Estimates, from a fitted model

ML-estimated bandgap [electronvolts]
Li1.6Cu0.4ZnSnS4, 2.13
SmAs6BrO10, 3.56
Sr2.94Ba0.06Sc2Cu2S2O5 (I4/mmm), 3.13
EuNi2GeSe4, 1.30
LiC4O3N2H4Cl, 3.85
Na2ZrTeO6, 3.64
CsPbI2.3Br0.7, 1.96
barium zirconium lead oxide Ba4Zr2PbO10, 3.29
cerium gadolinium oxide Ce0.97Gd0.03O2, 3.23
Ca6O49F8, 2.83
CsTbS1.85O0.15, 3.42
GeS0.8Se0.2, 1.46
aluminum gold chloride Al0.99Au0.01Cl3, 6.04
potassium mercury fluoride K2HgF3, 3.16
Cs3Sb0.36Bi1.64Cl9 (P321), 2.95
gadolinium cadmium oxide Gd2CdO4, 4.08
LiAl(SO3)2, 6.79
AlSi0.8Ge0.2P3, 1.36
rubidium magnesium vanadium oxide Rb2MgV4O12, 2.69
Ge0.1Pb0.9O, 2.48
Rb1.98Cs0.02ReBr6, 2.00
P8Cl2O11, 5.18
Mo2NaO8Tb, 3.74
ScV2BiO8, 2.50
TiTeO, 0.38
Nd5TaTe2O16, 3.97
PbAs0.8Sb0.2O2Br (I4/mmm), 2.86
GdSbSe2O, 0.83
cesium rubidium selenide Cs1.84Rb0.16Se5, 1.66
sodium manganese niobium oxide NaMnNbO4, 2.66
Sn0.1Pb0.9S, 0.51
Rb2Ca2.1Ba0.9B16O28, 5.46